These calculated values have been blurred a little, so none is exact

monoclinic ZrO2 (P21/c), C on O's site next to Sr on Zr's site
functional: approximate HSE06
pairing energy for C_O⁰ + Sr_Zr²⁻ -> (C_O–Sr_Zr)²⁻ (positive means attraction): 0.69 eV

4H-silicon carbide (P6_3mc), complex of a Si vacancy defect and a Sc-on-Si substitution
functional: approximate HSE06
remark: Sc_Si–v_Si(0) can rearrange into a lower defect; the host may rearrange around Sc_Si–v_Si(0); Sc_Si–v_Si can rearrange into a lower defect; v_Si can rearrange into a lower defect
pairing energy for neutral defects (positive means attraction): 0.94 eV

monoclinic HfO2 (P21/c), C on O's site next to interstitial F
functional: approximate HSE06
remark: C_O–F_i can rearrange into a lower defect; F_i can rearrange into a lower defect
pairing energy for C_O²⁻ + F_i⁻ -> (C_O–F_i)³⁻ (positive means attraction): -0.43 eV

AlN (aluminum nitride), complex of a Ti-on-Al substitution and a Li-on-Al substitution
functional: approximate HSE06
pairing energy for Li_Al²⁻ + Ti_Al⁺ -> (Li_Al–Ti_Al)⁻ (positive means attraction): 1.25 eV